These calculated values have been blurred a little, so none is exact

We ran approximate HSE06 on interstitial Ge (Ge_{i}) diffusion in 4H-SiC (P6_3mc) (charge state +2) and found that its migration energy for two-dimensional diffusion in the (0 0 1) plane is 2.48 eV. We ran approximate HSE06 on La migration by the interstitial mechanism in Y3Al5O12 (Ia-3d) (garnet, charge +3) (remark: r2SCAN's barrier changed by -0.34 eV from the smaller supercell to the larger, so it may not be converged in the cell's size; In r2SCAN a form with the displaced host atom further from the guest, or the host further rearranged, lies up to 0.4 eV below the lowest compact form) and found that its migration barrier in all three dimensions is 2.26 eV. When a C–Li defect pair (C_{N}–Li_{i}) in GaN is calculated with approximate HSE06, the (+/0) level relative to the valence band maximum is -0.18 eV. When a F–In defect pair (F_{O}–In_{Hf}) in baddeleyite-type HfO2 is calculated with approximate HSE06, the binding energy ((F_{O}–In_{Hf})^{2-} formed from F_{O}^{-} + In_{Hf}^{-}, energy released on pairing) is 1.31 eV. When migration of the Ni_{W}–V_{W} pair in W is calculated with approximate r²SCAN, the migration barrier in all three dimensions is 1.87 eV. We ran approximate HSE06 on La on Zr's site next to Y on Zr's site in monoclinic ZrO2 (P21/c) and found that its binding energy ((La_{Zr}–Y_{Zr})^{2-} formed from La_{Zr}^{-} + Y_{Zr}^{-}, energy released on pairing) is -0.38 eV. When a Be–H defect pair (Be_{B}–H_{i}) in h-BN is calculated with approximate HSE06, the binding energy (Fermi energy at the conduction band edge, energy released on pairing) is -0.66 eV. When a F–La defect pair (F_{O}–La_{Hf}) in hafnon (HfSiO4) is calculated with approximate HSE06, the binding energy (Fermi energy at the valence band edge, energy released on pairing) is -0.18 eV.